1. ZrC(100)/ML GeSe junction: ML-r²SCAN+rVV10 unrelaxed work of separation 1.03 J/m²